Machine-learning estimates for materials that may not exist:

At the ML-r2SCAN with hybrid band edges level, amorphous Sc2Si2O7 on InGaAs2 (remark: a learned potential made the glass; this method failed a lab check) shows an electron barrier of 3.65 eV. At the ML-r2SCAN with hybrid band edges level, amorphous Sm2Si2O7 on monolayer MoS2 (remark: a learned potential made the glass; this method failed a lab check; 4f levels left out) shows an electron barrier of 3.06 eV. According to ML-r2SCAN with hybrid band edges, the a-GaO$_{1.29}$N$_{0.14}$/4H-SiC insulator-semiconductor interface (remark: a learned potential made the glass; this method failed a lab check) has an electron barrier of -1.13 eV. According to ML-r2SCAN with hybrid band edges, the a-Ca$_{0.5}$La$_{0.5}$O$_{1.07}$N$_{0.12}$/monolayer WS$_2$ insulator-semiconductor interface (remark: a learned potential made the glass; this method failed a lab check) has an electron barrier of 2.56 eV.